| Crystal | Functional | Ec − EF at the interface [eV] |
|---|---|---|
| V(110)/LaGaO₃(010) stack | ML-r2SCAN+rVV10 with HSE06 band edges | 1.8 |